| Crystal | Space group | Method | DOS(EF) [per eV per atom] |
|---|---|---|---|
| BaCu₅GaSb₂ | P4/mmm | ML-r2SCAN | 0.271 |
| Ca9Th6Ti4Si | Pma2 | ML-r2SCAN | 0.81 |
| MgIr₃Ga₂ | P4/mmm | ML-r2SCAN | 0.168 |
| La₆NiIn₂ | P2₁/c | ML-r2SCAN | 0.88 |
| RbCu₂Se₂ | I4/mmm | ML-r2SCAN | 0.546 |
| Sc₃CBi | Pm-3m | ML-r2SCAN | 0.638 |
| La₂Cu₅Au₅ | Pmmm | ML-r2SCAN | 0.491 |
| SrNiAu₃ | Cmmm | ML-r2SCAN | 0.411 |
| SrMg₃Sc₉ | C2/m | ML-r2SCAN | 0.87 |
| Y₂IrSi₂ | C2/m | ML-r2SCAN | 0.427 |
| Y₃CuAu₂ | P4/mmm | ML-r2SCAN | 0.513 |
| Zr₂Si₂AsSe | P4mm | ML-r2SCAN | 0.222 |
| Nb₂CuAgO | P2₁/m | ML-r2SCAN+rVV10 | 0.451 |
| Ba₄RhIr | C2/c | ML-r2SCAN+rVV10 | 0.480 |
| Ag₃Te₂ | P-42₁m | ML-r2SCAN | 0.73 |
| YNi6Sn6 | Immm | ML-r2SCAN | 0.433 |
| Ni₄PtB | Pnna | ML-r2SCAN | 0.88 |
| La₂In₃Si₉PdRh | F-43m | ML-r2SCAN | 0.249 |
| Y₂Ni₃IrP₄ | P-4m2 | ML-r2SCAN | 0.311 |
| CaTiBe₂Mo₄N₂ | I4/mmm | ML-r2SCAN | 0.466 |
| Ba₈MgGe₂ | C2/m | ML-r2SCAN | 0.521 |
| Mg₄SnAu₂ | R-3m | ML-r2SCAN | 0.314 |
| Pd₃AlGe₂ | Pm | ML-r2SCAN | 0.272 |
| Ti₂Nb₂InGe | P4/mcc | ML-r2SCAN | 0.612 |